Surrogate-model predictions

{"compound": "rutile SnO2", "space_group": "P4_2/mnm, No. 136", "system": "tellurium–sulfur complex (Te_O–S_O)", "method": "ML-HSE06", "binding energy E_b for (S_O–Te_O)^•••••• formed from S_O^•••• + Te_O^•• (positive = bound) [eV]": 0.22}
{"compound": "sphalerite ZnSe", "system": "nitrogen–indium complex (N_i–In_Zn)", "method": "ML-predicted HSE06", "binding energy E_b for E_F at midgap (positive = bound) [eV]": 0.68}
{"compound": "m-HfO2", "system": "tin–arsenic complex (Sn_Hf–As_Hf)", "method": "ML-predicted HSE06", "binding energy E_b for (As_Hf–Sn_Hf)′′′′′ formed from As_Hf′′′ + Sn_Hf′′ (positive = bound) [eV]": -0.66}
{"compound": "CaF2", "space_group": "Fm-3m, No. 225", "system": "manganese–gallium complex (Mn_Ca–Ga_Ca)", "method": "ML-estimated HSE06", "binding energy E_b for (Ga_Ca–Mn_Ca)^••• formed from Ga_Ca^• + Mn_Ca^•• (positive = bound) [eV]": -0.4}
{"compound": "4H-SiC", "system": "manganese–chlorine complex (Mn_i–Cl_C)", "method": "estimated HSE06", "binding energy E_b for neutral pair from neutral constituents (positive = bound) [eV]": 1.48}
{"compound": "2H-AlN", "system": "tungsten–calcium complex (W_Al–Ca_Al)", "method": "surrogate HSE06", "binding energy E_b for (Ca_Al–W_Al)^•• formed from Ca_Al′ + W_Al^••• (positive = bound) [eV]": 1.65}
{"compound": "β-Ga2O3", "space_group": "C2/m", "system": "C on O's site next to Ge on Ga's site", "method": "ML-HSE06", "binding energy E_b for neutral pair from neutral constituents (positive = bound) [eV]": 1.39}
{"compound": "zinc-blende SiGe", "space_group": "F-43m", "system": "interstitial Be next to interstitial Be, an ordered alloy", "method": "ML-HSE06", "binding energy E_b for E_F at midgap (positive = bound) [eV]": 0.81}
{"compound": "wurtzite BeO", "system": "fluorine–strontium complex (F_i–Sr_Be)", "method": "surrogate HSE06", "binding energy E_b for (Sr_Be–F_i)^•• formed from Sr_Be^• + F_i^• (positive = bound) [eV]": 0.64}
{"compound": "2H-WSe2", "system": "titanium–copper complex (Ti_W–Cu_W)", "method": "ML-predicted HSE06", "binding energy E_b for neutral pair from neutral constituents (positive = bound) [eV]": 0.57}
{"compound": "zinc-blende BN", "system": "lithium–tungsten complex (Li_i–W_B)", "method": "estimated HSE06", "binding energy E_b for (W_B–Li_i)^••• formed from W_B^•• + Li_i^• (positive = bound) [eV]": -0.84}
{"compound": "hexagonal GaN", "system": "hydrogen–arsenic complex (H_i–As_Ga)", "method": "ML-estimated HSE06", "binding energy E_b for E_F at the VBM (positive = bound) [eV]": -0.85}
{"compound": "zinc-blende GaSb", "system": "molybdenum–aluminum complex (Mo_Ga–Al_Ga)", "method": "ML-HSE06", "binding energy E_b for neutral pair from neutral constituents (positive = bound) [eV]": 0.04}
{"compound": "bixbyite In2O3", "space_group": "Ia-3, No. 206", "system": "tungsten–sodium complex (W_In–Na_In)", "method": "ML-HSE06", "binding energy E_b for E_F at midgap (positive = bound) [eV]": 2.49}
{"compound": "InGaZnO4", "space_group": "P2/m, No. 10", "system": "oxygen–yttrium complex (O_i–Y_In), long-range-ordered alloy", "method": "ML-predicted HSE06", "binding energy E_b for (Y_In–O_i)′′ formed from Y_In^× + O_i′′ (positive = bound) [eV]": 0.52}
{"compound": "quartz (SiO2)", "space_group": "P3_221, No. 154", "system": "scandium–phosphorus complex (Sc_Si–P_O)", "method": "ML-estimated HSE06", "binding energy E_b for (P_O–Sc_Si)′ formed from P_O^× + Sc_Si′ (positive = bound) [eV]": 0.47}